None of the values below was calculated or measured; each is a machine-learned estimate of what the named method would yield. Some random noise has been added.

Within ML-HSE06, the neutral-state binding energy for zinc-blende GaSb containing a single Ge atom replacing Ga and O at an interstitial site as nearest neighbours comes to about 0.50 eV.
The predicted defect-defect binding energy for vanadium at a site normally held by Al next to the F_i defect in zinc-blende AlAs (remark: all defects neutral), using ML-HSE06, is about 1.94 eV.
The ML-HSE06 binding energy (energy released when two neutral defects form a neutral pair) for zinc-blende ZnS with Si at a site normally held by S sitting right next to O at a site normally held by S is 0.54 eV.
The short answer is that the ML-HSE06 pair binding energy (energy of the isolated neutral defects minus that of the neutral pair) for Si occupying one O site next to Au at an interstitial site in bixbyite In2O3 is about 1.34 eV.
The ML-HSE06 result for the defect binding energy (pair and separate parts all uncharged, positive means bound) of a single F atom replacing O paired with one B atom in an interstitial position at nearest-neighbour distance in hexagonal La2O3 is about 0.5 eV.
In this work, the pair binding strength (energy by which the neutral pair lies below its separate neutral constituents) for one Ni atom in an interstitial position in the first coordination shell of As substituting for O in ZrO2 at the ML-HSE06 level is 3.3 eV.
System: one Bi atom in place of a host W atom as a nearest neighbour of Cd occupying one W site in monolayer WSe2; functional: ML-HSE06; neutral binding energy (referenced to the two isolated neutral defects, positive if pairing is favoured): 1.7 eV.
In the case of Al at a site normally held by Ca and Ga at a site normally held by Ca on neighbouring sites in fluorite CaF2, the neutral-pair binding energy (positive when the pair is more stable than its separate neutral parts) from ML-HSE06 is 1.03 eV.
Estimated neutral-pair binding energy for a defect pair in zinc-blende ZnSe with Cd on the Zn sublattice next to one As atom in place of a host Zn atom (ML-HSE06): 0.7 eV.
Evaluating the neutral-pair binding energy (positive when the pair is more stable than its separate neutral parts) for the nearest-neighbour configuration of an extra Cr atom between lattice sites and a single Cr atom replacing Sr in SrTiO3 with ML-HSE06 gives about 4.6 eV.
As for a vacancy left by a missing Se atom adjacent to an extra Ti atom on the monolayer in monolayer MoSe2, the neutral-pair binding energy with ML-HSE06 comes out at 3.2 eV.
If ML-HSE06 is used for Y2O3 containing a single Bi atom replacing O and H on the O sublattice as nearest neighbours, the resulting pairing energy (isolated neutral defects minus neutral pair, positive if bound) is 0.37 eV.
Checked the ML-HSE06 pair dissociation energy (energy needed to split the neutral pair into isolated neutral defects) for substitutional Bi on the Sb site and one Zr atom in an interstitial position in adjacent positions in the zinc-blende GaSb lattice and got about 0.9 eV.
The ML-HSE06 value of the pair stabilization energy (energy saved by combining two neutral defects into a neutral complex) for one Li atom in an interstitial position directly beside the Bi_Cu substitutional defect in cuprite Cu2O is 1.4 eV.
For the pair dissociation energy (energy needed to split the neutral pair into isolated neutral defects) for the Si_O substitutional defect and a single Li interstitial in adjacent positions in the La2O3 (P-3m1) lattice, the ML-HSE06 value is about 2.6 eV.
For a complex of an extra H atom between lattice sites and one Hf atom in place of a host Be atom at nearest-neighbour separation in BeO (P63mc), the complex binding energy (sum of the two neutral formation energies minus that of the neutral pair) expected from ML-HSE06 is 0.1 eV.
